Estimates for ideal, clean interfaces

Zr3Al3C5(0001) [P6_3/mmc] on a TiSi2(111) [Fddd] substrate / estimated r²SCAN+rVV10 / W_sep 2.12 J/m^2